Values estimated by a neural network for known or invented materials

crystal, symmetry, theory, Fermi velocity v_F (rms) [×10⁵ m/s]
Ti8Ge4O3N, No. 166, ML-r2SCAN, 3.40
NiCo2Te4, No. 12, ML-r2SCAN, 3.96
Sr3Y4Al18Rh3, No. 125, ML-r2SCAN, 4.17
CaY7Al4Ga21Ge4, P-3m1, ML-r2SCAN, 5.91
Ti2AlGe3, Amm2, ML-r2SCAN, 4.64
Ti2RhIr, No. 123, ML-r2SCAN, 4.28
Mn3Pd4Zn, P6/mmm, ML-r2SCAN, 5.64
TiFeBi16W4, C2/m, ML-r2SCAN, 3.66
Ca2Rh4InAg3, No. 115, ML-r2SCAN, 3.62
Ni4Os3, No. 139, ML-r2SCAN, 3.47
CaIr5P2, No. 71, ML-r2SCAN, 4.20
OIr2Pt, No. 123, ML-r2SCAN, 5.47
ZrNb2Ta2, No. 63, ML-r2SCAN, 3.99
Ga2Ca3Mg, No. 65, ML-r2SCAN, 7.22
Sc9TiV2Bi6, No. 229, ML-r2SCAN, 2.57
Ta2O3F3, Cmce, ML-r2SCAN, 4.75
Ba2IrPt3Ga4, No. 115, ML-r2SCAN, 5.48
ScRhCu2, P21/m, ML-r2SCAN, 4.65
GaFe8Si7Ge8, No. 216, ML-r2SCAN, 2.17
Y5Mn2Au, No. 140, ML-r2SCAN, 1.75
NiRh2Te4, No. 227, ML-r2SCAN, 3.39
Mo2Pd5Cu5, No. 12, ML-r2SCAN, 2.75
Sc8AgSe4S3, R-3m, ML-r2SCAN, 3.27
TaNbAlGa, No. 99, ML-r2SCAN, 5.67
TaCoNi2, No. 38, ML-r2SCAN, 2.21
Pd7In2, No. 136, ML-r2SCAN, 4.98
Y6InGa2P9, No. 123, ML-r2SCAN+rVV10, 5.80
La5Ag2Al, I4/mcm, ML-r2SCAN, 2.18
HfZrFeP, No. 11, ML-r2SCAN, 2.60
Sc2MnAs6Ru, No. 164, ML-r2SCAN+rVV10, 4.07
Ba3Ni2Pd7, No. 65, ML-r2SCAN, 2.90
GeRu2, No. 194, ML-r2SCAN, 3.40